Estimates for ideal, clean interfaces

When a cubic LaRh₂(100)/A15 Nb₃Au(111) stack is calculated with estimated r2SCAN+rVV10, the work of separation (WoS) is 3.99 J/m^2.

We ran estimated r2SCAN+rVV10 on a L12 VIr₃(100)/ZrSi2-type HfGe₂(010) stack and found that its work of separation (WoS) is 5.32 J/m^2.

When a hexagonal BaAg₅(0001)/α-V₂C(110) stack is calculated with estimated r2SCAN+rVV10, the work of separation (WoS) is 2.79 J/m^2.

When a hexagonal TaS₂(0001)/cubic CoSi₂(111) stack is calculated with estimated r2SCAN+rVV10, the work of separation (WoS) is 1.25 J/m^2.

When a D022 NbGa₃(101)/hexagonal Co(101̄0) stack is calculated with estimated r2SCAN+rVV10, the work of separation (WoS) is 3.32 J/m^2.

We ran estimated r2SCAN+rVV10 on a cubic DyH₂(111)/fluorite-type NiSi₂(111) stack and found that its work of separation (WoS) is 2.59 J/m^2.

When a tetragonal TaO₂(100)/trigonal GaPO₄(101̄0) stack is calculated with estimated r2SCAN+rVV10 (remark: this method failed a lab check: work of separation), the work of separation (WoS) is 1.37 J/m^2.

We ran estimated r2SCAN+rVV10 on Al₃Sc(111) bonded to TaB(101) (remark: this method has passed no lab check, and failed one on pairs that react) and found that its interfacial cleavage energy is 3.4 J/m^2.

When a tetragonal ZrAl₃(001)/β′-TaRu(101) stack is calculated with estimated r2SCAN+rVV10, the work of separation (WoS) is 3.83 J/m^2.

When an orthorhombic Pt₃Ge₂(101)/cubic Nb₃Ge(100) stack is calculated with estimated r2SCAN+rVV10, the work of separation (WoS) is 4.02 J/m^2.

When Fm-3m CdO(100) on F-43m AlP(100) is calculated with estimated r2SCAN+rVV10, the work of separation (WoS) is 1.79 J/m^2.

We ran estimated r2SCAN+rVV10 on a cubic MgPd(110)/rhombohedral Ba₂BiSbO₆(101̄4) stack (remark: this method failed a lab check: work of separation) and found that its work of separation (WoS) is 1.49 J/m^2.